Estimated by a model fitted to DFT

ML-r²SCAN+rVV10 gives I4/mcm Ta2Ni(110) on Pm-3m NbO(110) a work of separation W_sep of 4.15 J m⁻².